Calculated results with some random noise added

approximate HSE06 predicts that a complex of a F atom occupying a C site and a P atom occupying a Si site in 4H-SiC (P63mc) has a +3/+2 level relative to the VBM of 0.57 eV.